Estimated by a model fitted to DFT

| Crystal | Space group | System | Theory | Remark | Result |
|---|---|---|---|---|---|
| α-quartz SiO2 | - | C atom at an interstitial site, q = +4 | ML-estimated r2SCAN | - | activation energy for migration 1.51 eV |
| 4H-SiC | P63mc | W on Si's site next to interstitial H | surrogate HSE06 | - | energy gain upon W_Si(+2) + H_i(+1) → W_Si–H_i(+3) -0.53 eV |
| quartz-type GeO2 | - | Sn occupying one Ge site with a vacancy left by a missing Ge atom as its nearest neighbour | ML-predicted HSE06 | - | binding energy when E_F lies at the conduction band's bottom 0.58 eV |
| monoclinic HfO2 | P21/c | Mg occupying one Hf site and the Te_O substitutional defect on neighbouring sites | surrogate HSE06 | - | binding energy of the complex formed via Mg_Hf(0) + Te_O(+2) → Mg_Hf–Te_O(+2) 4.32 eV |
| diamond cubic elemental silicon | - | Mn in an interstitial position complexed with vanadium in an interstitial position | ML-HSE06 hybrid DFT | shallow levels aren't counted | charge-state transition level (2+/1+) referenced to the VBM 0.49 eV |
| cubic ZnS | - | one Cr atom in an interstitial position immediately neighbouring the Sc_Zn substitutional defect | estimated HSE06 | shallow levels aren't counted | CBM-referenced depth of ε(+1/0) 0.63 eV |
| wurtzite GaN | P63mc | missing Ga atom next to a Li interstitial | ML-predicted HSE06 | - | defect-pair binding energy for v_Ga(-2) + Li_i(+1) → v_Ga–Li_i(-1) 2.62 eV |